C₁₀H₁₀CdI₂N₂ (P2₁/c); ML-r2SCAN+rVV10; formation enthalpy: -0.10 eV/atom
Na3LiH4 (Cmmm); ML-DFT (r2SCAN) (remark: without LO-TO splitting); maximum zone-center phonon frequency (no LO-TO splitting): 1094 cm⁻¹